Estimates for ideal, clean interfaces

* SrF2(111) [Fm-3m] with a Pt(100) [Fm-3m] overlayer: estimated r2SCAN+rVV10 (remark: this method failed a lab check: work of separation) separation work 0.6 J m⁻²
* TiN(001) on top of rutile-structured SnO2(100): estimated r2SCAN+rVV10 (remark: this method failed a lab check: a work of adhesion's change between two substrates) ideal work of separation (W_sep) 1.8 J m⁻²